# Learned estimates of DFT results for real and hypothetical materials (not first-principles results)

Task: estimate the ML model of a dielectric-dependent hybrid+SOC result for the SrZr0.25Ti0.75O3–NaSbO3 heterointerface (substrate: SrZr0.25Ti0.75O3(001)) (remark: this method failed a lab check).
Answer: hole barrier from the first layer into the second 0.70 eV